## Ca₂Si₃ (#63)
ML-r2SCAN meta-GGA results
remark: probably metallic, and in good metals electrons carry most of the heat
minimum lattice thermal conductivity κ_min: 1.04 W/mK